| Crystal | Symmetry | Functional | Remark | Result |
|---|---|---|---|---|
| NaEu2Ru2 | R3m, rhombohedral | ML-DFT-r2SCAN | - | predicted band gap 0.00 eV |
| Co-doped Ru at 550 K | - | ML-DFT-r2SCAN | - | free energy of segregation to grain boundaries -0.33 eV |
| As2MnPt2CuAl2 | P-4m2, tetragonal | ML-DFT-r2SCAN | - | shear modulus 27.9 GPa |
| Ge/Al0.9375Ga0.0625As0.5P0.375Sb0.125 on GaAs(110) | - | ML-HSE06 + spin-orbit coupling | this method failed a lab check | electron barrier from the first layer into the second -0.08 eV |